Estimates, from a fitted model

Right, the ML-estimated mean atomic volume of K4CoP2S8 is 25 Å³.
Right, the ML-estimated band-gap energy of P1 BaMnCl4O12 is 2.9 eV.
Right, the ML-estimated formation enthalpy of Si0.9Nb0.1N is -1.06 eV per atom.
Right, the ML-estimated refractive index of Ce0.95Nd0.05O2 (cerium neodymium oxide) is 2.35.
Right, the ML-estimated static dielectric constant of Cs2TeMo3S12 is 7.9.
Right, the ML-estimated bulk modulus K of CePd2O2 (cerium palladium oxide) is 230 GPa.
Right, the ML-estimated resistivity of the Al-Nb compound AlNb is 13.8 μΩ·cm.
Right, the ML-estimated band-gap energy of Sm0.97Gd0.03ScO3 is 5.5 eV.
Right, the ML-estimated mean atomic volume of Rb2MnSeO4F3 is 17.6 Å³.
Right, the ML-estimated band-gap energy of In3Cd2Ag3S8 (indium cadmium silver sulfide) is 2.4 eV.
Right, the ML-estimated lattice constant c of LiZnAgSnS4 [I-4] is 0.977 nm.
Right, the ML-estimated mean atomic volume of O5PSe is 13.6 Å³.